# Output of a DFT surrogate for known or invented materials (not first-principles results)

We ran ML-r2SCAN+rVV10 on Rb2TcBrCl5 in I4mm and found that its electron effective mass m* is 2.9 m0.
When a Pt2Ge3(100)/Pr2O2Se(01-11) stack is calculated with ML-r2SCAN+rVV10 with HSE06 band edges (remark: this method failed a lab check; 4f levels left out), the barrier height ΦBn is 1.36 eV.
We ran ML-r2SCAN on amorphous (ZrO2)0.79(WO3)0.21 (remark: a learned potential made the glass) and found that its ε(0) is 20.3.
We ran ML-r2SCAN on Mg/Nb site exchange in Nb4MgO11 in #182 (charge: 0) and found that its site-exchange energy for two neighboring atoms is 0.82 eV.
We ran ML-r2SCAN on amorphous Ti18Te55S27 (remark: a learned potential made the glass) and found that its ε(0) is 27.8.
When NaNb0.25Sb0.75O3/KTa0.75Nb0.25O3 on LaAl0.75Y0.25O3(001) is calculated with an ML model of a dielectric-dependent hybrid + spin-orbit coupling (remark: this method failed a lab check), the CBM of the second layer relative to the first layer is -0.36 eV.
We ran ML-r2SCAN+rVV10 on ScCs9O4 in #187 and found that its formation energy is -1.40 eV/atom.
We ran ML-r2SCAN with HSE06 band edges on tin on the gallium site in Ga2S3 in #9 (remark: further charges may be stable) and found that its E(+1/0) - E_VBM is 1.75 eV.
We ran an ML model of the study of adsorption in HSE06 (starting from r2SCAN's structures) on the Hf8PdAs4Te8 (0001) surface in #166 and found that its HSE06-calculated hydrogen adsorption energy ΔE_H is 0.55 eV.
When BaWO4(001) on Ag(100) is calculated with ML-r2SCAN+rVV10 (remark: this method failed a lab check), the work of separation per unit area is 0.68 J/m².
We ran ML-r2SCAN+rVV10 on MgTiO3(10-14) on BeSe(110) (remark: this method failed a lab check) and found that its work of separation per unit area is 1.11 J/m².
When the InCo6La12 (111) surface in #204 is calculated with ML-r2SCAN, the surface formation energy is 0.80 J/m².